Surrogate-model predictions

{"compound": "Si", "system": "Pd–N defect pair (Pd_Si–N_Si)", "method": "ML-estimated HSE06", "binding energy (positive if they attract) (N_Si(+1) + Pd_Si(0) → N_Si–Pd_Si(+1)) [eV]": 1.5}
{"compound": "GaN", "system": "Ti–O defect pair (Ti_Ga–O_N)", "method": "surrogate HSE06", "binding energy (positive if they attract) (between neutral defects) [eV]": 0.24}
{"compound": "ZnSe", "system": "Zr_i diffusion, q=0", "method": "estimated r2SCAN", "migration barrier [eV]": 1.25}
{"compound": "4H-SiC", "space_group": "P63mc, No. 186", "system": "interstitial vanadium atom complexed with C-site Cl", "method": "ML-estimated HSE06", "binding energy (positive if they attract) (Cl_C(+3) + vanadium_i(+1) → Cl_C–vanadium_i(+4)) [eV]": -1.01}